According to ML-r²SCAN, a neutral O vacancy in Mg3Sr4O7 (Immm) (O-rich) has a ΔE<sub>f</sub> of 6.38 eV.
According to ML-r2SCAN+rVV10, the neutral silver vacancy (V<sub>Ag</sub>) in SrAg<sub>2</sub>SiS<sub>4</sub> (I-42m) (under silver-rich conditions) has a ΔE<sub>f</sub> of 0.04 eV.